Machine-learning estimates, not calculations

| Formula | Method | Remark | W_sep [J/m²] |
|---|---|---|---|
| P2_1/c Sr2B2O5(001)/I4_1/a CaWO4(001) junction | surrogate r²SCAN+rVV10 | - | 0.83 |
| P6_3/mcm Zr5Si3(10-11)/Fm-3m CoSi2(111) junction | surrogate r²SCAN+rVV10 | - | 3.29 |
| β-gallia-type Ga2O3(100)–Ta(110) interface | surrogate r²SCAN+rVV10 | this method failed a lab check: a work of adhesion's change between two substrates | 2.09 |
| P-6m2 NbN(10-10)/Pm-3m VRh3(100) junction | surrogate r²SCAN+rVV10 | - | 3.82 |
| P6_3/mmc Hf(10-11)/R3m BaTiO3(11-20) junction | surrogate r²SCAN+rVV10 | this method failed a lab check: work of separation | 2.72 |
| Pm-3m ThTe(100) on Pm-3m TmMg(100) | surrogate r²SCAN+rVV10 | - | 2.78 |
| W5Si3(101)–Y(0001) interface | surrogate r²SCAN+rVV10 | this method has passed no lab check, and failed one on pairs that react | 3.55 |
| V-terminated V2AlC(0001)–Cu3Au(111) interface | surrogate r²SCAN+rVV10 | this method has passed no lab check, and failed one on pairs that react | 4.08 |
| P4/mmm BaNb7O9(001)/Fm-3m ScAs(100) junction | surrogate r²SCAN+rVV10 | - | 1.03 |
| Pm-3m ScPt(110)/P2_1/m MoTe2(001) junction | surrogate r²SCAN+rVV10 | - | 1.27 |
| I4/mmm VNi3(101)/I-42m Cu2HgGeS4(110) junction | surrogate r²SCAN+rVV10 | this method failed a lab check: work of separation | 3.27 |
| P2_1/c Ba3P14(010)/Pm-3m Ca3SnO(110) junction | surrogate r²SCAN+rVV10 | - | 0.9 |